These calculated values have been blurred a little, so none is exact

{"compound": "monoclinic HfO2", "space_group": "P21/c", "system": "La_Hf-Sr_Hf pair", "method": "approximate HSE06", "binding energy evaluated at mid-gap [eV]": -0.58}
{"compound": "4H-SiC", "system": "N atom at an interstitial site paired with interstitial O", "method": "approximate HSE06", "remark": "N_i–O_i can rearrange into a lower defect; the host may rearrange around N_i–O_i(+1)", "distance of the +2/+1 level below the conduction band [eV]": 2.75}